Machine-learning estimates for materials that may not exist (not simulated directly):

[ML-r2SCAN meta-GGA] Al4NiRhAu4 [P-31m]: enthalpy of formation = -0.49 eV/atom